Rough figures, taken from calculations and perturbed at random.

Method: approximate r²SCAN; property: dopant energy at the interface relative to that in bulk Al0.5Ga0.5As; structure: the Al0.5Ga0.5As/GaAs(001) heterostructure with an interfacial As atom replaced by O (0.78×10¹⁴ cm⁻²); value: -0.09 eV.
Entry for Mg on Hf's site next to Ta on Hf's site in HfO2 (Pca21) (remark: the host may rearrange around Mg_Hf–Ta_Hf(+1)): approximate r²SCAN metastable donor level (+1/0) above Ev = -0.05 eV.
We consider Ge in place of Al or Ga at the interface of Al0.25Ga0.75N on GaN(0001) (0.95×10¹⁴ per cm²), for which the approximate r²SCAN dopant energy at the interface relative to that in bulk GaN is 0.08 eV.
Applied to an AlxGa1−xAs (x = 0.6875)/AlAs heterostructure (substrate: Al0.6875Ga0.3125As(001)), approximate HSE06+SOC gives the barrier height for electrons going from Al0.6875Ga0.3125As to AlAs as -0.2 eV.
The interfacial work of separation that approximate r2SCAN+rVV10 assigns to the TiIr3 (110)/CuGaS2 (110) interface (remark: this method failed a lab check: work of separation) is about 3.2 J m⁻².
Question: For substitutional Sb on Ge site 6 of plane 4, with 2 Ge and 2 Si nearest neighbors, in wide sample 6 of an amorphous Ti0.50(Si,Ge)0.50 contact to Si0.5Ge0.5, what is the ΔSBH for electrons in approximate HSE06+SOC? Answer: -0.55 eV.
In approximate r2SCAN+rVV10 with HSE06 band edges, the electron Schottky barrier associated with TiSi2 (021) (Cmcm)/CaF2 (111) (remark: this method failed a lab check: a barrier's change between two metals on one substrate) is about 3.8 eV.
If you need the dopant energy at the interface relative to that in bulk Si0.5Ge0.5 for substitutional S on Ge or Si sites at the Si0.5Ge0.5/Si(001) interface (1.69×10¹⁴ cm⁻²) (remark: the alloy is an ordered stand-in), approximate r²SCAN gives 0.0 eV.
For SnSe2 on MoSeTe (remark: unreliable, as it has next to no gap; this method failed a lab check: barrier for holes), the approximate r2SCAN+rVV10 with HSE06 band edges barrier height for holes going from MoSeTe to SnSe2 is about 0.8 eV.
The complex binding energy (neutral pair from neutral constituents, isolated defects minus complex) for B on Si's site next to B on Si's site in beta-Si3N4 (P63/m) (remark: the host may rearrange around B_Si–B_Si(0)), according to approximate HSE, is about 0.8 eV.
In the approximate r2SCAN with HSE06 band edges description of MoN/ZnO (0001) (remark: this method failed its lab check), the hole Schottky barrier is about 2.66 eV.
For the lowest total energy found for defects 5.67 Å apart minus that of the nearest pair in the -2 charge state of a defect pair of a Mg dopant on a Ga site and a Mg dopant on a Ga site (Mg_Ga–Mg_Ga) in GaAs, approximate r²SCAN yields about -0.05 eV.
For diffusion of O-site F via O vacancies in rhombohedral TaLiO3 (R3c, #161, q=+3) (remark: The guest and the vacancy have formal charges of one sign, so they may repel, and be kept together only by the definition), the approximate r²SCAN highest transition state energy for dopant hopping is 0.70 eV.
At the approximate HSE level, the complex binding energy (neutral pair from neutral constituents, isolated defects minus complex) for a defect pair of a Hf dopant on an In site and an O vacancy defect (Hf_In–Vac_O) in monoclinic ZnGaInO4 (P2/m, #10, ordered alloy) is -0.84 eV.
The entry for a defect pair of substitutional Bi and substitutional Sn (Bi_Si–Sn_Si) in Si records the approximate HSE complex binding energy (neutral pair from neutral constituents, isolated defects minus complex) as about -0.43 eV.
